# Surrogate-model predictions (not first-principles results)

When amorphous Ba/Zr-doped Al2O3 (8 cation % Ba and 7 cation % Zr) is calculated with ML-r2SCAN+rVV10 (remark: a learned potential made the glass), the tensile modulus is 131 GPa.
We ran ML-r2SCAN+rVV10 on amorphous Hf42Ta30Zr20La8 oxide (remark: a learned potential made the glass) and found that its tensile modulus is 122 GPa.
When amorphous germanium-tellurium-selenium (30 at.% Ge, 62 at.% Te and 8 at.% Se) is calculated with ML-r2SCAN+rVV10 (remark: a learned potential made the glass), the tensile modulus is 20.6 GPa.
When amorphous Ta68Ba22Al10 oxide is calculated with ML-r2SCAN+rVV10 (remark: a learned potential made the glass), the tensile modulus is 75 GPa.
When amorphous C:H (27 at.% H, 2.577 g/cc) is calculated with ML-r2SCAN+rVV10 (remark: a learned potential made the glass), the tensile modulus is 438 GPa.
When amorphous Zr66Y25Al9 is calculated with ML-r²SCAN (remark: a learned potential made the glass; the modulus is about 15% above a fully relaxed glass's), the tensile modulus is 60 GPa.
When amorphous Si-Al-Ca-O (cation ratio Si:Al:Ca = 62:29:9) is calculated with ML-r2SCAN+rVV10 (remark: a learned potential made the glass), the tensile modulus is 76 GPa.
When amorphous Co55Ta39Hf6 is calculated with ML-r²SCAN (remark: a learned potential made the glass; the modulus is about 15% above a fully relaxed glass's), the tensile modulus is 154 GPa.